Compound & Method & Remark & Conduction band offset ΔE$_{c}$ (positive if lower in Al$_{0.125}$Ga$_{0.875}$As) [eV] \\
\hline
Al0.125Ga0.875As/AlSb on GaAs0.5Sb0.5(001) & ML-HSE06+SOC & this method failed a lab check & 0.53 \\